Estimated by a model fitted to DFT

Crystal	Theory	Remark	Ideal work of separation [J/m²]
Co2MnGa(110) (Fm-3m)/Mg2Si(111) (Fm-3m) interface	ML-estimated r2SCAN+rVV10	this method failed a lab check: work of separation	1.8
Al-terminated AlB2(0001)–Au(111) interface	ML-estimated r2SCAN+rVV10	this method has passed no lab check, and failed one on pairs that react	3.1
Nb3Sn(110) (Pm-3n)/Ir(100) (Fm-3m) interface	ML-estimated r2SCAN+rVV10	-	5.9
MoO2(001) (P4_2/mnm)/Rb2Se(111) (Fm-3m) interface	ML-estimated r2SCAN+rVV10	this method failed a lab check: work of separation	0.6
Ca(100) (Fm-3m)/ZrGe2(021) (Cmcm) interface	ML-estimated r2SCAN+rVV10	-	2
NbN(10-11) (P-6m2)/Si(111) (Fd-3m) interface	ML-estimated r2SCAN+rVV10	this method failed a lab check: work of separation	3
Ir(110) (Fm-3m)/CoS2(100) (Pa-3) interface	ML-estimated r2SCAN+rVV10	-	2.7
LaRh(010) (Cmcm)/Zr5Si3(10-10) (P6_3/mcm) interface	ML-estimated r2SCAN+rVV10	-	2.4
Ni2B(101)–W(110) interface	ML-estimated r2SCAN+rVV10	this method has passed no lab check, and failed one on pairs that react	5.1
AlF3(10−10)–Ag(001) interface	ML-estimated r2SCAN+rVV10	this method failed a lab check: a work of adhesion's change between two substrates	0.3
R-3m Bi(0001) on Pnma BaSi2O5(100)	ML-estimated r2SCAN+rVV10	this method failed a lab check: work of separation	0.3
K2HgO2(110) (I4/mmm)/SnWO4(010) (Pnna) interface	ML-estimated r2SCAN+rVV10	-	0.4
FeRh(100) (Pm-3m)/CaTiO3(001) (Pnma) interface	ML-estimated r2SCAN+rVV10	this method failed a lab check: work of separation	2.2
Zr(0001) (P6_3/mmc)/Sr2Sn(100) (Pnma) interface	ML-estimated r2SCAN+rVV10	this method failed a lab check: work of separation	1.4
P4/mbm V3B2(110) on P63/mmc SrIn2P2(10-10)	ML-estimated r2SCAN+rVV10	this method failed a lab check: work of separation	2.2
Th(111) (Fm-3m)/Ga2AsP(100) (P-4m2) [zincblende (110)] interface	ML-estimated r2SCAN+rVV10	this method failed a lab check: work of separation	2.3
P4/mbm Mo3B2(100) on I-42d ZnSnSb2(100)	ML-estimated r2SCAN+rVV10	this method failed a lab check: work of separation	2.7
N-terminated tungsten carbide-structured TaN(10−12)–CoAl(110) interface	ML-estimated r2SCAN+rVV10	this method has passed no lab check, and failed one on pairs that react	2.4
Mo3Ge(100) (Pm-3n)/CsPbBr3(110) (Pm-3m) interface	ML-estimated r2SCAN+rVV10	this method failed a lab check: work of separation	1.2
Ag2BaS2(0001) (P-3m1)/SnSb2Te4(0001) (R-3m) interface	ML-estimated r2SCAN+rVV10	-	0.6
P42/mnm MgH2(110) on F-43m GaSb(110)	ML-estimated r2SCAN+rVV10	-	0.8
Ni(100) (Fm-3m)/Ge2As2Te5(0001) (P-3m1) interface	ML-estimated r2SCAN+rVV10	this method failed a lab check: work of separation	1.9
R-3m TlErS2(0001) on I4/mmm Bi2O2Te(112)	ML-estimated r2SCAN+rVV10	-	0.3
ZnAl2O4(001)–Ag(111) interface	ML-estimated r2SCAN+rVV10	this method failed a lab check: a work of adhesion's change between two substrates	0.7